Wherever a method is named below, the value is a machine-learned estimate of what it would give, not a calculation or measurement. Some random noise has been added.

We report the surrogate r2SCAN minimum segregation energy (interface minus semiconductor interior, at the most favourable site) for Se occupying one Si site at the plane of contact between Ti (hcp) and Si(001) (remark: an idealized interface) as about -2.46 eV.
This section concerns substitutional In at the plane of contact between CoSi and Si(110) (remark: an idealized interface), whose interfacial dopant segregation energy in surrogate r2SCAN is -0.9 eV.
For the segregation energy per atom (most stable interface position minus a position inside the semiconductor) of Te occupying one Si site at the junction of Ca (fcc) and Si(111) (remark: an idealized interface), surrogate r2SCAN yields -1.75 eV.
Turning to substitutional Zn on the Si site in the interfacial region of Ni3Sn4/Si(001) (remark: an idealized interface), the surrogate r2SCAN segregation energy (energy change on moving the dopant from inside the semiconductor to its most stable interface site) amounts to -1.6 eV.
Going by surrogate r2SCAN, the bulk-to-interface transfer energy (dopant energy at the best interface site minus that in the semiconductor) for the Nb_i defect where amorphous ErLaO3 meets Si(001) (remark: an idealized interface; a learned potential made the glass) should be -6.7 eV.
Question: For the Sr (fcc)/Ge(001) heterointerface hosting interstitial Zr (remark: an idealized interface), what is the interface segregation energy (referenced to the dopant inside the semiconductor, negative if the best interface site attracts it) in surrogate r2SCAN? Answer: about -2.0 eV.
The value we adopt for the surrogate r2SCAN segregation energy (energy change on moving the dopant from inside the semiconductor to its most stable interface site) of interstitial Hf sitting between the RhSn2 film and the Si(001) surface (remark: an idealized interface) is -3.3 eV.
Q: What is the surrogate r2SCAN interface segregation energy (referenced to the dopant inside the semiconductor, negative if the best interface site attracts it) for substitutional As on the Si site at the RhSi/Si(110) interface (remark: an idealized interface)? A: -0.8 eV.
Surrogate r2SCAN | W on Si(001) with Ti at an interstitial site at the interface (remark: an idealized interface) | segregation energy (dopant energy at the best interface site minus that inside the semiconductor) | -2.2 eV
The surrogate r2SCAN prediction for the interfacial segregation energy (energy at the preferred interface site, taking the semiconductor interior as zero) of the Se-on-Si substitution where V3Ge (relaxed from COD 1538974) meets Si(111) (remark: an idealized interface) is -2.0 eV.
We report the surrogate r2SCAN segregation energy (energy change on moving the dopant from inside the semiconductor to its most stable interface site) for an interstitial Ta atom at an interface site in the Mg/Si(110) stack (remark: an idealized interface) as about -1.6 eV.
Within surrogate r2SCAN, the segregation energy (dopant energy at the best interface site minus that inside the semiconductor) for an interface between ZrNi2Si2 and Si(001) containing Sn on the Si sublattice (remark: an idealized interface) comes to -0.7 eV.
Within the surrogate r2SCAN approximation, the segregation energy per dopant atom for an extra vanadium atom between lattice sites at the amorphous Zr0.7La0.3O1.85/Si(001) interface (remark: an idealized interface; a learned potential made the glass) takes the value 0.49 eV.
